Estimates, from a fitted model

For each compound: ML-estimated total thermal conductivity [W/(cm K)]; ML-estimated volume per atom [Å³]; ML-estimated Young's modulus [GPa]; ML-estimated Debye temperature [K]
Be3Sn3Ta6Te22Zn is 0.0087 28.7 46 170
nickel iron tin oxide NiFeSn4O10 is 0.061 11.62 190 480
Ag8SiSe6 is 0.00247 21.9 34 150
CsHo3Mo3 is 0.102 28.6 49 160
O0.98Te0.02 is 0.0214 14.31 15 210
Si3NiSb4 is 0.062 24.1 90 300
AgCl0.9Br0.1 is 0.0057 21.8 21 160
InSbS3 is 0.0095 23.4 45 220
Cs2CuAgBr5 is 0.00434 32.6 18 120
IrSiSe is 0.127 16.92 240 390
manganese silver sulfide MnAgS4 is 0.0125 19.88 57 270
CrSnTe3 is 0.0120 28.8 41 180
barium indium antimonide Ba3InSb3 is 0.0077 38.3 45 170
zirconium germanide Zr3Ge is 0.095 20.8 160 280
Tl3CoNCl4O3 is 0.0058 22.1 23 140
titanium hafnium cobalt antimonide Ti0.94Hf0.06CoSb is 0.162 16.99 200 410
Sb2Te2.7Se0.3 is 0.0099 31.5 48 170
copper chromium tin sulfide CuCr1.57Sn0.43S4 is 0.0161 17.75 90 320
Se3Ag2O4 is 0.0086 16.08 38 200
calcium zinc oxide Ca0.95Zn0.05O is 0.108 13.70 180 630
SrZn(SiS3)2 is 0.0109 21.8 59 310
CeTlTe2 is 0.0091 35.5 45 150
Ba2CaZn2P2O2 is 0.0171 19.86 110 310
AsPSe4 is 0.0154 26.7 26 160